Estimated by a model fitted to DFT

When rhombohedral NaInSe2(11-20) with an orthorhombic LaInO3(100) overlayer is calculated with ML-r2SCAN+rVV10, the work of separation (WoS) is 1.3 J/m². We ran ML-r2SCAN+rVV10 on hexagonal MoP(10-10) with a cubic PtSn2(110) overlayer and found that its work of separation (WoS) is 1.5 J/m². When cubic LaRh2(111) with a rhombohedral Ni3C(10-14) overlayer is calculated with ML-r2SCAN+rVV10, the work of separation (WoS) is 3.3 J/m². When cubic La2O3(110) with a cubic Ir(110) overlayer is calculated with ML-r2SCAN+rVV10 (remark: this method failed a lab check: work of separation), the work of separation (WoS) is 2.3 J/m².